1. ScPdAs (space group P63/mmc, no. 194), Sc diffusion via vacancies, path: the easiest: ML-r2SCAN on a learned potential's paths activation energy for migration 1.99 eV
2. Na2HgGeS4 (space group I-42m, no. 121), diffusion of interstitial Ge, ion charge: 1, path: the easiest: ML-HSE06 on a learned potential's paths activation energy for migration 0.56 eV
3. stannous oxide (space group Cmcm, no. 63), diffusion of interstitial O, path: the easiest: ML-r2SCAN on a learned potential's paths activation energy for migration 0.52 eV
4. La2AuS4 (space group P21/c, no. 14), S diffusion via vacancies, ion charge: -2, path: the easiest: ML-r2SCAN+rVV10 on a learned potential's paths activation energy for migration 0.68 eV
5. MnCdSe2 (space group I-42d, no. 122), Mn diffusion via vacancies, ion charge: 2, path: the easiest: ML-r2SCAN on a learned potential's paths activation energy for migration 0.87 eV
6. LaTc2Ge2 (space group I4/mmm, no. 139), diffusion of interstitial Tc, path: the easiest: ML-r2SCAN on a learned potential's paths activation energy for migration 0.80 eV
7. Sr4OBr6 (space group P63mc), Br migration by the vacancy mechanism, charge: -1, path: the easiest: ML-HSE06 on a learned potential's paths activation energy for migration 0.36 eV
8. Sr8CuAg8Sn8Au (space group Pmm2, no. 25), Cu diffusion via vacancies, path: the easiest: ML-r2SCAN on a learned potential's paths activation energy for migration 1.21 eV